# Machine-learning estimates for possibly hypothetical materials

Calculations on Ag3PtCl2F6 (space group R-3m, No. 166) with ML-DFT (r2SCAN) yield a predicted energy band gap of 0.0 eV.